Task: estimate the ML-r²SCAN+U result for the (101) surface of K2MgO2 (space group I4/mmm).
Answer: ionization potential 2.85 eV

Q: What does ML-r2SCAN give for the (111) face of Mo₃Ag (space group Pm3̄n, No. 223)?
A: The surface energy is 2.50 J/m².

Task: estimate the ML-r2SCAN result for Al₁₀V₁₅Mo₉Pt₆ (space group P6₃mc, No. 186).
Answer: bulk modulus 200 GPa

Q: What does ML-r2SCAN give for Sc₃NiCa₃Si₂ (space group P6̄2m, No. 189)?
A: The shear modulus is 35.1 GPa.

Task: estimate the ML-r²SCAN+rVV10 with HSE06 band edges result for BaBr₂(001) (Pnma) covered by MgAg(111) (Pm3̄m) (remark: this method failed a lab check).
Answer: electron barrier 1.57 eV

Q: What does ML-r²SCAN+rVV10 with HSE06 band edges give for Mg₃P₂(110) (Ia3̄) covered by Ta(100) (Im3̄m) (remark: this method failed a lab check)?
A: The electron barrier is 0.25 eV.

Task: estimate the ML-r2SCAN result for amorphous 55.4SiO₂-35.9SrO-8.7Al₂O₃ (mol%) (remark: a learned potential made the glass).
Answer: static dielectric constant 7.8

Task: estimate the ML-r2SCAN result for Sc₂WO₆ (space group P3̄1m, No. 162).
Answer: formation energy -3.15 eV per atom